# Properties predicted by machine learning

Compound	Symmetry	Method	Static permittivity
orthorhombic Sc2SO6	P2_12_12_1, #19	ML-DFT (r2SCAN)	13.8
orthorhombic La2OS2	Pnma, #62	ML-DFT (r2SCAN)	17.5
orthorhombic Nd2Ba2O5	Cmcm, #63	ML-DFT (r2SCAN)	25.6
Sb3AsO6	R-3m	ML-r²SCAN, with HSE06's ε∞	10.2
ScAg2BiO4	Cc	ML-PBEsol+U	19.6
orthorhombic GdLiSiO4	Pnma, #62	ML-DFT (r2SCAN)	11.4
chalcopyrite MgSiSb2	-	ML-DFT (r2SCAN)	12.5
monoclinic ordered Ba2Sn0.875Ge0.125O4	C2/m, #12	ML-DFT (r2SCAN)	20.4
orthorhombic Li3Cl5	Pnma, #62	ML-r²SCAN0	14.1
monoclinic Au2BaAs4	P2_1, #4	ML-DFT (r2SCAN)	19.6
In31RuO32	I4mm	ML-hybrid DFT (HSE06)	10.4
cubic Ta3CuO8	I4_132, #214	ML-DFT (r2SCAN)	44.1
triclinic Mn5SiAgBO11	P-1, #2	ML-r²SCAN+U and HSE06	11.1
cubic YAG	Ia-3d, #230	ML-HSE06+D3	10.8
monoclinic RhZnTaO5	C2, #5	ML-DFT (r2SCAN)	17.5
orthorhombic CdBeMg3S5	Cmce, #64	ML-DFT (r2SCAN)	9.7
orthorhombic BVO4	Cmcm, #63	ML-DFT (r2SCAN)	8.6
orthorhombic RhBiO3	Pnma, #62	ML-DFT (r2SCAN)	48.1
Al2Ca3Ge3O12 garnet	-	ML-DFT (r2SCAN)	9.2
orthorhombic PtNa3KSe2O9	Immm, #71	ML-DFT (r2SCAN)	6.7
orthorhombic Rb2Se3	Cmc2_1, #36	ML-r²SCAN+rVV10	7.7
Y3Ru(PO4)4	P1	ML-DFT (r2SCAN)	9.6
orthorhombic Rb2HPO3	Pnma, #62	ML-r²SCAN+U, with HSE06's ε∞	6.45
tetragonal CoAsO4	I4_1md, #109	ML-DFT (r2SCAN)	14.2
triclinic MnVN2O8F2	P-1, #2	ML-r²SCAN+U and HSE06	8.4
CsZr2(AsO4)3	R-3c	ML-DFT (r2SCAN)	10.8
triclinic SrHfB2O6	P-1, #2	ML-r²SCAN0	9.8
PbHfN2	P-3m1	ML-DFT (r2SCAN)	50.7
trigonal TaHfYTe6	P312, #149	ML-r²SCANh	35.0
tetragonal GaBaSiSe4	P4/nbm, #125	ML-r²SCAN and r²SCAN+rVV10	8.8
orthorhombic NbY3BrO6	Cmcm, #63	ML-DFT (r2SCAN)	17.5
monoclinic SnCd2F8	C2/m, #12	ML-r²SCAN and HSE06	7.0